According to ML-r²SCAN, PSc₁₅Si₆Sn₂ (space group #140) has a lowest plasma frequency ω_p of 1.29 eV.